Machine-learning estimates for possibly hypothetical materials:

Task: estimate the ML-DFT (r2SCAN) result for CrRh2Ca2 (#71).
Answer: stiffness coefficient c66 41.1 GPa

Q: What does ML-DFT (r2SCAN) give for Sc2Zn7Ni10Ge7 (#143)?
A: The reflectivity at 633 nm is 52.1 %.

Task: estimate the ML-DFT (r2SCAN) result for La4NiAg3 (#123).
Answer: minimum plasma frequency 4.11 eV

Q: What does ML-DFT (r2SCAN) give for Mg4Zn5Al (P4/m)?
A: The color coordinate L* is 93.6.

Q: What does ML-r²SCAN+rVV10 give for Ga7H8NaBrO3 (#14)?
A: The band gap pressure coefficient is 1 meV/GPa.

Task: estimate the ML-r²SCAN+U result for Sr2AgO4Cl (#57) (T = 300 K).
Answer: frequency at which the normalised accumulated lattice thermal conductivity reaches 50% 48.6 cm^-1

Task: estimate the ML-r²SCAN+rVV10 result for C14H10N2O4PtCr4 (#2).
Answer: n-type DOS effective mass 7.2 mₑ

Task: estimate the ML-DFT (r2SCAN) result for Cu3BiH3O4F4 (P-42m).
Answer: electron effective mass along c 10.1 mₑ